ML estimates for materials that may not exist (not first-principles results):

ML-r2SCAN meta-GGA predicts that YCu5 on Si(111), with segregated S has an interfacial energy γ of -0.1 J m-2. ML-r2SCAN meta-GGA gives the 3C-SiC(110)/TaIr interface an interfacial energy γ of 2.1 J m-2. ML-r2SCAN meta-GGA predicts that PdCu3 on O-terminated diamond(111) has an interfacial energy γ of -1.3 J m-2. ML-r2SCAN meta-GGA predicts that AuGa2 on BP(001) has an interfacial energy γ of 0.9 J m-2. ML-r2SCAN meta-GGA predicts that VIr3 on AlGaSb2(110) has an interfacial energy γ of 0.8 J m-2. ML-r2SCAN meta-GGA predicts that the Ga2AsP(110)/HfIr3 interface has an interfacial energy γ of 0.6 J m-2. ML-r2SCAN meta-GGA gives the ZnSe(110)/CoGa3 interface an interfacial energy γ of 0.9 J m-2. ML-r2SCAN meta-GGA predicts that In on N-terminated diamond(001) has an interfacial energy γ of 3.4 J m-2. ML-r2SCAN meta-GGA predicts that the AlGaN2(000-1)/Mo interface has an interfacial energy γ of 1.4 J m-2. ML-r2SCAN meta-GGA predicts that the Ga2AsSb(001)/HfPt3 interface has an interfacial energy γ of 0.9 J m-2. ML-r2SCAN meta-GGA gives the GaP(001)/Gd3Si5 interface an interfacial energy γ of -0.1 J m-2. ML-r2SCAN meta-GGA predicts that the Si(001)/Mo3S4 interface, with Te segregation has an interfacial energy γ of 0.8 J m-2.